Learned estimates of DFT results for known or invented materials (not simulated directly).

We ran ML-HSE06 + spin-orbit coupling on the Al$_{0.8125}$Ga$_{0.1875}$N/In$_{0.3125}$Al$_{0.6875}$N heterojunction, coherently strained to (0001)-oriented GaN (remark: this method failed a lab check) and found that its conduction band offset (In$_{0.3125}$Al$_{0.6875}$N relative to Al$_{0.8125}$Ga$_{0.1875}$N) is -1.23 eV.
When In0.125Ga0.875As0.25Sb0.75/In0.125Al0.5Ga0.375Sb on InP0.8125Sb0.1875(110) is calculated with ML-HSE06 + spin-orbit coupling (remark: this method failed a lab check), the conduction band offset (In$_{0.125}$Al$_{0.5}$Ga$_{0.375}$Sb relative to In$_{0.125}$Ga$_{0.875}$As$_{0.25}$Sb$_{0.75}$) is 0.47 eV.
When In0.375Ga0.625As0.125Sb0.875/InSb on GaSb(001) is calculated with ML-HSE06 + spin-orbit coupling (remark: this method failed a lab check), the conduction band offset (InSb relative to In$_{0.375}$Ga$_{0.625}$As$_{0.125}$Sb$_{0.875}$) is 0.11 eV.
When the Al$_{0.625}$Ga$_{0.375}$Sb/CdS$_{0.4375}$Se$_{0.5625}$ heterojunction, coherently strained to (001)-oriented GaAs is calculated with ML-HSE06 + spin-orbit coupling (remark: this method failed a lab check), the conduction band offset (CdS$_{0.4375}$Se$_{0.5625}$ relative to Al$_{0.625}$Ga$_{0.375}$Sb) is -0.68 eV.
When the GaAs$_{0.4375}$P$_{0.5625}$/Zn$_{0.5625}$Cd$_{0.4375}$S$_{0.875}$Te$_{0.125}$ heterojunction, coherently strained to (110)-oriented GaAs is calculated with ML-HSE06 + spin-orbit coupling (remark: this method failed a lab check), the conduction band offset (Zn$_{0.5625}$Cd$_{0.4375}$S$_{0.875}$Te$_{0.125}$ relative to GaAs$_{0.4375}$P$_{0.5625}$) is -0.40 eV.
We ran ML-HSE06 + spin-orbit coupling on the GaAs$_{0.75}$P$_{0.25}$/MgS heterojunction, coherently strained to (110)-oriented GaAs$_{0.875}$P$_{0.125}$ (remark: this method failed a lab check) and found that its conduction band offset (MgS relative to GaAs$_{0.75}$P$_{0.25}$) is 0.41 eV.
When the ZnS$_{0.125}$Te$_{0.875}$/Al$_{0.75}$Ga$_{0.25}$As$_{0.375}$Sb$_{0.625}$ heterojunction, coherently strained to (001)-oriented InP is calculated with ML-HSE06 + spin-orbit coupling (remark: this method failed a lab check), the conduction band offset (Al$_{0.75}$Ga$_{0.25}$As$_{0.375}$Sb$_{0.625}$ relative to ZnS$_{0.125}$Te$_{0.875}$) is -0.13 eV.
When the ZnO/In$_{0.125}$Al$_{0.875}$N heterojunction, coherently strained to (0001)-oriented AlN is calculated with ML-HSE06 + spin-orbit coupling (remark: this method failed a lab check), the conduction band offset (In$_{0.125}$Al$_{0.875}$N relative to ZnO) is 1.02 eV.
When InP/In0.1875Ga0.8125Sb on AlP0.0625Sb0.9375(001) is calculated with ML-HSE06 + spin-orbit coupling (remark: this method failed a lab check), the conduction band offset (In$_{0.1875}$Ga$_{0.8125}$Sb relative to InP) is 0.36 eV.
When the Si$_{0.34375}$Ge$_{0.65625}$/Al$_{0.5}$Ga$_{0.5}$As$_{0.5625}$P$_{0.4375}$ heterojunction, coherently strained to (110)-oriented Ge is calculated with ML-HSE06 + spin-orbit coupling (remark: this method failed a lab check), the conduction band offset (Al$_{0.5}$Ga$_{0.5}$As$_{0.5625}$P$_{0.4375}$ relative to Si$_{0.34375}$Ge$_{0.65625}$) is 0.25 eV.
We ran ML-HSE06 + spin-orbit coupling on the Al$_{0.3125}$Ga$_{0.6875}$As/GaP$_{0.25}$Sb$_{0.75}$ heterojunction, coherently strained to (110)-oriented InP (remark: this method failed a lab check) and found that its conduction band offset (GaP$_{0.25}$Sb$_{0.75}$ relative to Al$_{0.3125}$Ga$_{0.6875}$As) is 0.42 eV.
We ran ML-HSE06 + spin-orbit coupling on the In$_{0.3125}$Ga$_{0.6875}$As/In$_{0.625}$Ga$_{0.375}$As$_{0.5}$P$_{0.5}$ heterojunction, coherently strained to (001)-oriented GaAs (remark: this method failed a lab check) and found that its conduction band offset (In$_{0.625}$Ga$_{0.375}$As$_{0.5}$P$_{0.5}$ relative to In$_{0.3125}$Ga$_{0.6875}$As) is 0.08 eV.
We ran ML-HSE06 + spin-orbit coupling on the GaAs$_{0.25}$Sb$_{0.75}$/GaAs heterojunction, coherently strained to (001)-oriented InAs (remark: this method failed a lab check) and found that its conduction band offset (GaAs relative to GaAs$_{0.25}$Sb$_{0.75}$) is -0.39 eV.
When the In$_{0.1875}$Al$_{0.6875}$Ga$_{0.125}$As/InAs heterojunction, coherently strained to (001)-oriented InP is calculated with ML-HSE06 + spin-orbit coupling (remark: this method failed a lab check), the conduction band offset (InAs relative to In$_{0.1875}$Al$_{0.6875}$Ga$_{0.125}$As) is -0.96 eV.
We ran ML-HSE06 + spin-orbit coupling on InAs0.5P0.5/In0.8125Al0.1875P on InP(001) (remark: this method failed a lab check) and found that its conduction band offset (In$_{0.8125}$Al$_{0.1875}$P relative to InAs$_{0.5}$P$_{0.5}$) is 0.49 eV.
When the InAs$_{0.3125}$P$_{0.6875}$/In$_{0.5}$Ga$_{0.5}$As$_{0.5}$P$_{0.5}$ heterojunction, coherently strained to (001)-oriented In$_{0.9375}$Al$_{0.0625}$As is calculated with ML-HSE06 + spin-orbit coupling (remark: this method failed a lab check), the conduction band offset (In$_{0.5}$Ga$_{0.5}$As$_{0.5}$P$_{0.5}$ relative to InAs$_{0.3125}$P$_{0.6875}$) is 0.03 eV.
When the In$_{0.6875}$Al$_{0.3125}$As$_{0.875}$P$_{0.125}$/AlAs$_{0.1875}$Sb$_{0.8125}$ heterojunction, coherently strained to (001)-oriented InP is calculated with ML-HSE06 + spin-orbit coupling (remark: this method failed a lab check), the conduction band offset (AlAs$_{0.1875}$Sb$_{0.8125}$ relative to In$_{0.6875}$Al$_{0.3125}$As$_{0.875}$P$_{0.125}$) is 0.59 eV.
When the MgSe/GaSb heterojunction, coherently strained to (110)-oriented InP is calculated with ML-HSE06 + spin-orbit coupling (remark: this method failed a lab check), the conduction band offset (GaSb relative to MgSe) is -0.19 eV.
When the In$_{0.5}$Ga$_{0.5}$Sb/Al$_{0.125}$Ga$_{0.875}$As$_{0.75}$P$_{0.25}$ heterojunction, coherently strained to (001)-oriented InP$_{0.8125}$Sb$_{0.1875}$ is calculated with ML-HSE06 + spin-orbit coupling (remark: this method failed a lab check), the conduction band offset (Al$_{0.125}$Ga$_{0.875}$As$_{0.75}$P$_{0.25}$ relative to In$_{0.5}$Ga$_{0.5}$Sb) is -0.38 eV.
When AlAs0.125Sb0.875/MgSe0.3125Te0.6875 on CdTe(001) is calculated with ML-HSE06 + spin-orbit coupling (remark: this method failed a lab check), the conduction band offset (MgSe$_{0.3125}$Te$_{0.6875}$ relative to AlAs$_{0.125}$Sb$_{0.875}$) is 0.26 eV.
When the In$_{0.25}$Al$_{0.75}$Sb/In$_{0.8125}$Al$_{0.1875}$As heterojunction, coherently strained to (001)-oriented GaSb is calculated with ML-HSE06 + spin-orbit coupling (remark: this method failed a lab check), the conduction band offset (In$_{0.8125}$Al$_{0.1875}$As relative to In$_{0.25}$Al$_{0.75}$Sb) is -1.16 eV.
We ran ML-HSE06 + spin-orbit coupling on the In$_{0.3125}$Ga$_{0.6875}$As/In$_{0.4375}$Ga$_{0.5625}$P heterojunction, coherently strained to (110)-oriented GaAs (remark: this method failed a lab check) and found that its conduction band offset (In$_{0.4375}$Ga$_{0.5625}$P relative to In$_{0.3125}$Ga$_{0.6875}$As) is 0.42 eV.
When the In$_{0.875}$Ga$_{0.125}$As$_{0.1875}$P$_{0.8125}$/AlSb heterojunction, coherently strained to (001)-oriented InP is calculated with ML-HSE06 + spin-orbit coupling (remark: this method failed a lab check), the conduction band offset (AlSb relative to In$_{0.875}$Ga$_{0.125}$As$_{0.1875}$P$_{0.8125}$) is 0.65 eV.
When the In$_{0.25}$Ga$_{0.75}$As/In$_{0.125}$Ga$_{0.875}$P heterojunction, coherently strained to (001)-oriented GaP is calculated with ML-HSE06 + spin-orbit coupling (remark: this method failed a lab check), the conduction band offset (In$_{0.125}$Ga$_{0.875}$P relative to In$_{0.25}$Ga$_{0.75}$As) is 0.34 eV.